Estimated by a model fitted to DFT

[ML-r2SCAN] Si (Fd-3m), vacancy-assisted Li on Si sites (with V_Si) with charge 0, diamond-cubic: activation energy for migration = 1.52 eV
[estimated HSE06] SiC (F-43m), calcium hopping via vacancies, 3C, on C's site, paired with a vacancy of C, charge -4: energy barrier for diffusion (excluding formation) = 4.66 eV
[ML-estimated HSE06] HfO2 (P21/c), interstitially diffusing Ni, q = +3, monoclinic: hopping barrier for long-range diffusion = 3.44 eV
[estimated HSE06] CdTe (F-43m), Hf migration by the vacancy mechanism, zinc-blende, on Cd's site, paired with a vacancy of Cd, charge -2: rate-limiting migration barrier = 1.49 eV
[estimated r2SCAN] cubic BN, 0 state of diffusing Cu interstitials: migration barrier = 0.59 eV
[estimated r2SCAN] TiO2 (I41/amd), zinc migration by the vacancy mechanism, anatase, on Ti's site, paired with a vacancy of Ti, charge -4: energy barrier for diffusion (excluding formation) = 2.28 eV
[ML-r2SCAN] MgO (Fm-3m), interstitial Co atoms, q = +3, rock-salt: migration enthalpy = 1.01 eV
[ML-estimated r2SCAN] ZrO2 (P21/c), Zn_Zr–V_Zr complex, q = -6, monoclinic: diffusion barrier = 2.11 eV
[estimated HSE06] Al2O3 (R-3c), interstitial manganese diffusion, corundum, charge +2: migration barrier = 3.15 eV